Surrogate-model predictions

According to ML-predicted HSE06, In migration by the interstitial mechanism in HfO2 (Pca21) (polar orthorhombic, charge +3) has a migration barrier of 2.13 eV.